ML-r²SCAN gives CaCu$_{2}$Rh$_{3}$ in P6/mmm, No. 191 an imaginary part of the dielectric constant due to interband transitions at 1.5 eV of 36.6.
ML-r²SCAN gives Ag$_{2}$SnSr$_{2}$ in P31m, No. 157 an imaginary part of the dielectric constant due to interband transitions at 1.5 eV of 27.3.
ML-r²SCAN predicts that CuMg2MnS4 in I-42m has an imaginary part of the dielectric constant due to interband transitions at 1.5 eV of 0.73.
ML-r²SCAN predicts that Au$_{2}$Ca$_{3}$Ir in P4/mmm, No. 123 has an imaginary part of the dielectric constant due to interband transitions at 1.5 eV of 19.4.
ML-r²SCAN gives LiSY$_{2}$ in Cmcm, No. 63 an imaginary part of the dielectric constant due to interband transitions at 1.5 eV of 14.5.
ML-r²SCAN gives Ba$_{3}$IrPt$_{2}$Sr$_{3}$ in P$\bar{3}$1m, No. 162 an imaginary part of the dielectric constant due to interband transitions at 1.5 eV of 13.2.
ML-r²SCAN gives Hf$_{3}$Rh$_{4}$Y in R$\bar{3}$m, No. 166 an imaginary part of the dielectric constant due to interband transitions at 1.5 eV of 24.1.
ML-r²SCAN gives Fe$_{2}$MoY$_{2}$ in C2/m, No. 12 an imaginary part of the dielectric constant due to interband transitions at 1.5 eV of 27.4.
ML-r²SCAN gives Ge$_{2}$RhZr$_{2}$ in C2/m, No. 12 an imaginary part of the dielectric constant due to interband transitions at 1.5 eV of 23.7.
ML-r²SCAN gives SrInNi2Zn2 in P-3m1 an imaginary part of the dielectric constant due to interband transitions at 1.5 eV of 17.9.
ML-r²SCAN gives Ru2Zn2P in P4/mbm an imaginary part of the dielectric constant due to interband transitions at 1.5 eV of 14.2.
ML-r²SCAN gives CuPt$_{6}$Ti$_{5}$ in Immm, No. 71 an imaginary part of the dielectric constant due to interband transitions at 1.5 eV of 32.0.
ML-r²SCAN predicts that GeIr$_{4}$Mg$_{2}$Mn in P4/mmm, No. 123 has an imaginary part of the dielectric constant due to interband transitions at 1.5 eV of 22.5.
ML-r2SCAN+U predicts that BaMn$_{2}$O$_{6}$Pr in P4/mmm, No. 123 has an imaginary part of the dielectric constant due to interband transitions at 1.5 eV of 2.72.
ML-r²SCAN predicts that BiCa$_{3}$Ge$_{9}$Pd$_{7}$Y$_{2}$ in P4/mmm, No. 123 has an imaginary part of the dielectric constant due to interband transitions at 1.5 eV of 18.7.
ML-r²SCAN gives CuRu$_{3}$Y$_{2}$ in R$\bar{3}$m, No. 166 an imaginary part of the dielectric constant due to interband transitions at 1.5 eV of 41.5.